Rough figures, taken from calculations and perturbed at random

corundum (Al2O3), C-Cl pair (C_O–Cl_O) by approximate HSE06 hybrid DFT (remark: C_O–Cl_O(-1) has rearranged away from the named sites) => E_bind (> 0 is attractive) for (C_O-Cl_O)^1- formed from C_O^2- + Cl_O^1+ 2.2 eV
cubic GaSb, Te-Zn pair (Te_Sb–Zn_Ga) by approximate HSE06 hybrid DFT => E_bind (> 0 is attractive) for (Te_Sb-Zn_Ga)^0 formed from Te_Sb^1+ + Zn_Ga^1- 0.34 eV
HfO2 (space group Pca21), Y-Y pair (Y_Hf–Y_Hf) by approximate HSE06 hybrid DFT => E_bind (> 0 is attractive) for neutral pair from neutral constituents -0.13 eV
rock-salt MgO, Sc-vacancy pair (Sc_Mg–V_Mg) by approximate HSE06 hybrid DFT => E_bind (> 0 is attractive) for (Sc_Mg-V_Mg)^0 formed from Sc_Mg^1+ + V_Mg^1- 0.73 eV
wurtzite BeO (space group P63mc), Li on Be's site next to a vacancy of Be by approximate HSE06 hybrid DFT (remark: Li_Be–v_Be(+2) can rearrange into a lower defect; the host may rearrange around Li_Be–v_Be(+2); Li_Be–v_Be can rearrange into a lower defect) => E_bind (> 0 is attractive) for (Li_Be-V_Be)^2+ formed from Li_Be^1+ + V_Be^1+ 0.28 eV
wurtzite GaN (space group P63mc), Cd-S pair (Cd_Ga–S_N) by approximate HSE06 hybrid DFT => E_bind (> 0 is attractive) for neutral pair from neutral constituents 3.69 eV
HfZrO4 (space group Pc), Ga on Hf's site next to Ga on Hf's site, an ordered alloy by approximate HSE06 hybrid DFT (remark: the host may rearrange around Ga_Hf–Ga_Hf(0)) => E_bind (> 0 is attractive) for neutral pair from neutral constituents 1.41 eV
monoclinic ZrO2 (space group P21/c), Ga on Zr's site next to Hf on Zr's site by approximate HSE06 hybrid DFT => E_bind (> 0 is attractive) for (Ga_Zr-Hf_Zr)^1- formed from Ga_Zr^1- + Hf_Zr^0 -0.3 eV
beta-Ga2O3, Li-N pair (Li_Ga–N_O) by approximate HSE06 hybrid DFT => E_bind (> 0 is attractive) for (Li_Ga-N_O)^1+ formed from Li_Ga^0 + N_O^1+ 2.42 eV
rhombohedral LaAlO3 (space group R-3c), N-vacancy pair (N_O–V_Al) by approximate HSE06 hybrid DFT => E_bind (> 0 is attractive) for (N_O-V_Al)^3- formed from N_O^0 + V_Al^3- -0.54 eV
bixbyite In2O3, Al-N pair (Al_In–N_O) by approximate HSE06 hybrid DFT => E_bind (> 0 is attractive) for (Al_In-N_O)^1+ formed from Al_In^0 + N_O^1+ 0.52 eV
zinc-blende SiGe, B-vacancy pair (B_Ge–V_Ge), ordered arrangement of the alloy atoms by approximate HSE06 hybrid DFT (remark: B_Ge–v_Ge(0) can rearrange into a lower defect; v_Ge(0) can rearrange into a lower defect) => E_bind (> 0 is attractive) for (B_Ge-V_Ge)^0 formed from B_Ge^1- + V_Ge^0 + h⁺ 0.56 eV
sinoite (Si2N2O), Al-Al pair (Al_Si–Al_Si) by approximate HSE06 hybrid DFT => E_bind (> 0 is attractive) for neutral pair from neutral constituents -0.45 eV
wurtzite AlN (space group P63mc), Y on Al's site next to a vacancy of N by approximate HSE06 hybrid DFT => E_bind (> 0 is attractive) for (Y_Al-V_N)^0 formed from Y_Al^0 + V_N^0 1.09 eV
C-type Y2O3, Ge-vacancy pair (Ge_Y–V_Y) by approximate HSE06 hybrid DFT => E_bind (> 0 is attractive) for (Ge_Y-V_Y)^2- formed from Ge_Y^1+ + V_Y^3- 1.52 eV
InGaZnO4 (space group P2/m), Mg on Zn's site next to interstitial O, an ordered alloy by approximate HSE06 hybrid DFT => E_bind (> 0 is attractive) for neutral pair from neutral constituents -0.46 eV
zinc-blende GaP (space group F-43m), Si on Ga's site next to a vacancy of Ga by approximate HSE06 hybrid DFT (remark: Si_Ga–v_Ga can rearrange into a lower defect; v_Ga can rearrange into a lower defect) => E_bind (> 0 is attractive) for (Si_Ga-V_Ga)^1- formed from Si_Ga^1+ + V_Ga^2- 1.12 eV
c-Si, In-Co pair (In_Si–Co_i) by approximate HSE06 hybrid DFT => E_bind (> 0 is attractive) for Fermi level in the middle of the gap 0.78 eV
h-BN, B-O pair (B_N–O_N) by approximate HSE06 hybrid DFT => E_bind (> 0 is attractive) for (B_N-O_N)^1+ formed from B_N^0 + O_N^1+ 0.15 eV
4H-SiC (space group P63mc), As-O pair (As_Si–O_i) by approximate HSE06 hybrid DFT => E_bind (> 0 is attractive) for (As_Si-O_i)^1- formed from As_Si^1+ + O_i^2- 0.82 eV
zinc-blende InP (space group F-43m), O on P's site next to S on P's site by approximate HSE06 hybrid DFT (remark: the host may rearrange around O_P–S_P(0)) => E_bind (> 0 is attractive) for neutral pair from neutral constituents 0.32 eV
2H-WSe2 (space group P63/mmc), N-N pair (N_Se–N_Se) by approximate HSE06 hybrid DFT (remark: N_Se–N_Se(-1) has its parts in two layers) => E_bind (> 0 is attractive) for (N_Se-N_Se)^1- formed from N_Se^1- + N_Se^0 0.48 eV
quartz-type GeO2, Hf-Y pair (Hf_Ge–Y_Ge) by approximate HSE06 hybrid DFT (remark: Hf_Ge–Y_Ge(0) is lower with its parts further apart; Y_Ge can rearrange into a lower defect) => E_bind (> 0 is attractive) for neutral pair from neutral constituents -0.28 eV
hexagonal La2O3 (space group P-3m1), Zr on La's site next to interstitial H by approximate HSE06 hybrid DFT (remark: a level of Zr_La(0) may be missing) => E_bind (> 0 is attractive) for neutral pair from neutral constituents 4.03 eV
diamond-cubic Ge (space group Fd-3m), B on Ge's site next to interstitial Li by approximate HSE06 hybrid DFT => E_bind (> 0 is attractive) for Fermi level in the middle of the gap 0.38 eV
HfSiO4 (space group I41/amd), F on O's site next to Ti on Hf's site by approximate HSE06 hybrid DFT (remark: some electrons of F_O–Ti_Hf(-4) may be the host's own; the host may rearrange around F_O(-1)) => E_bind (> 0 is attractive) for Fermi level at the conduction band minimum -0.85 eV
zircon-type ZrSiO4, N-vacancy pair (N_O–V_O) by approximate HSE06 hybrid DFT => E_bind (> 0 is attractive) for (N_O-V_O)^3- formed from N_O^1- + V_O^2- -0.61 eV
C (space group Fd-3m), interstitial C next to interstitial C by approximate HSE06 hybrid DFT => E_bind (> 0 is attractive) for (C_i-C_i)^1- formed from C_i^1- + C_i^0 6.28 eV
α-quartz SiO2, B-K pair (B_Si–K_i) by approximate HSE06 hybrid DFT => E_bind (> 0 is attractive) for (B_Si-K_i)^1+ formed from B_Si^0 + K_i^1+ 1.05 eV
beta-Si3N4 (space group P63/m), Hf-Si pair (Hf_Si–Si_N) by approximate HSE06 hybrid DFT => E_bind (> 0 is attractive) for (Hf_Si-Si_N)^0 formed from Hf_Si^0 + Si_N^0 0.84 eV